Read every value below as a machine-learned estimate of what the stated method would give, not as a calculation or measurement. Some random noise has been added.

With exchange and correlation described by surrogate r2SCAN+rVV10, the relaxed work of adhesion for Os(0001)/rutile-type TiO2(100) with 13.3 atoms of C per square nanometre between film and substrate (remark: this method failed a lab check: a work of adhesion's change between two substrates) is 1.0 J/m2.
Within surrogate r2SCAN, the relaxed interfacial work of separation for the Cr(110)/B-ended aluminium diboride-type ScB2(11-21) junction incorporating F at a dose of 3.6e14 cm^-2 (remark: not checked against measurements) comes to about 3.72 J/m².
With exchange and correlation described by surrogate r2SCAN, the work of adhesion (energy per area to part the interface into relaxed surfaces, leaving the impurity where the energy is lower) for the Cu(001)/Ti-ended TiB2(0001) (aluminium diboride structure) stack with C at a dose of 1.0e15 cm^-2 between the layers (remark: not checked against measurements) is 2.9 J/m2.
With surrogate HSE06, the binding energy (drop in energy from two distant neutral defects to one neutral pair) for N on the Si sublattice and an extra Al atom between lattice sites side by side in SiGe, ordered as zinc blende (the real alloy is random) is 3.16 eV.
In this work, the work of separation for a layer of Ni(111) on a substrate of ZrO2(001) (tetragonal zirconia structure) with F impurities at 3.9e14 cm⁻² sandwiched between them (remark: not checked against measurements) at the surrogate r2SCAN level is about 1.58 J/m².
Using surrogate HSE06, we find that the neutral-pair binding energy (positive when the pair is more stable than its separate neutral parts) for the 1NN complex of interstitial Ta with interstitial Zr in SnO is 0.3 eV.
Here the incremental binding energy (separate cluster and interstitial minus the combined complex, all neutral) for a dopant-vacancy complex of composition Zn4V in silicon after capturing interstitial Zr is given by surrogate HSE06 as 2.1 eV.
Q: What is the surrogate r2SCAN relaxed interfacial work of separation for the In(101)-on-anti-CdI2-type Ta2C(0001) interface carrying B at a dose of 4.0e14 cm^-2 (remark: not checked against measurements)? A: 2.7 J/m².
For As on a host lattice site and the Al interstitial on neighbouring sites in Ge (Fd-3m), the surrogate HSE06 binding energy (neutral pair relative to its separate neutral parts, positive if bound) is 0.27 eV.
In this work, the segregation energy (final minus initial energy as the dopant leaves the semiconductor interior for the best interface site) for one N atom in place of a host Si atom placed at the La5Si3-on-SiGe(001) interface (remark: an idealized interface) at the surrogate r2SCAN level is -4.03 eV.
The interfacial dopant segregation energy obtained with surrogate r2SCAN for an extra Sc atom between lattice sites at the interface between VIr3 and Si(111) (remark: an idealized interface) is -3.1 eV.
The surrogate HSE06 prediction for the binding energy of a vacancy left by a missing O atom with the Pd_i defect as its nearest neighbour in hexagonal La2O3 (remark: all defects neutral) is 3.0 eV.
